Please note that all values here are machine-learned estimates of the indicated method's results, not actual calculations or measurements. Some random noise has been added.

The value we adopt for the estimated HSE06 pair binding energy (energy of the isolated neutral defects minus that of the neutral pair) of the Ca-on-Ge substitution as a nearest neighbour of the Re-on-Si substitution in SiGe (F-43m) is 2.3 eV.
Estimated binding energy (neutral pair relative to its separate neutral parts, positive if bound) for O on the Ge sublattice immediately neighbouring substitutional Ca on the Ge site in SiGe (estimated HSE06): 3.51 eV.
Within estimated HSE06, the defect-pair binding energy (all species neutral, positive for attraction) for the first-neighbour pair formed by the B interstitial and interstitial C in SiGe, ordered as zinc blende (the real alloy is random) comes to 3.0 eV.
The incremental interstitial binding energy that estimated HSE06 assigns to a complex of one vacancy and two As on adjoining lattice sites in Ge after capturing one Fe atom in an interstitial position (remark: all defects neutral) is 3.5 eV.
Within estimated HSE06, the pair stabilization energy (energy saved by combining two neutral defects into a neutral complex) for a substitutional Ag atom and Ba substituting for Ge on neighbouring sites in Ge comes to 1.61 eV.
Going by estimated HSE06, the interstitial binding energy (relative to the existing neutral cluster and a distant neutral interstitial, positive if bound) for interstitial B bound to the dopant-decorated vacancy SeV in germanium should be 3.76 eV.
The estimated HSE06 data give the pair binding energy for Ge with an interstitial Zr atom sitting right next to the Bi-on-Ge substitution (remark: all defects neutral) as 0.56 eV.
In the case of interstitial Nb added to a single C2V defect in Ge (remark: all defects neutral), the binding energy of the added interstitial from estimated HSE06 is about 5.24 eV.
Evaluating the interstitial trapping energy (energy before capture minus energy after, neutral charge states throughout) for silicon containing W at an interstitial site attached to the Zn4V complex with estimated HSE06 gives about 1.9 eV.
Modelling the Si monovacancy immediately neighbouring Na occupying one Si site in SiGe, ordered as zinc blende (the real alloy is random) (remark: all defects neutral) with estimated HSE06, one finds that the defect-defect binding energy is 2.5 eV.
Based on estimated HSE06, the pair binding strength (energy by which the neutral pair lies below its separate neutral constituents) for SiGe with a vacancy on the Ge sublattice sitting right next to the S_Si substitutional defect is estimated at 2.5 eV.
The estimated HSE06 prediction for the binding energy of the added interstitial of the defect in Si (Fd-3m) made by adding an extra Sc atom between lattice sites to a vacancy decorated with three In on adjacent substitutional sites (remark: all defects neutral) is 1.8 eV.
At the estimated HSE06 level, the interstitial-to-cluster binding energy for the vacancy-dopant cluster SbV in Si (Fd-3m) with interstitial Na attached (remark: all defects neutral) is 1.95 eV.
Within estimated HSE06, the defect-pair binding energy for the first-neighbour pair formed by a vacancy on the Si sublattice and Cd substituting for Si in SiGe (remark: all defects neutral) comes to 2.0 eV.
In the estimated HSE06 description of the defect in germanium made by adding an interstitial Na atom to a cluster of two Mg substituted next to a vacancy (remark: all defects neutral), the interstitial trapping energy is 1.6 eV.
